Estimates for ideal, clean interfaces

Formula & Method & Remark & Ideal work of separation (W_sep) [J/m2] \\
\hline
Pt2Te3 (0001) on top of Sc5Si3 (0001) & ML-estimated r2SCAN+rVV10 & - & 1.71 \\
Ta3B2 (110) on top of Na3P (0001) & ML-estimated r2SCAN+rVV10 & this method failed a lab check: work of separation & 1.68 \\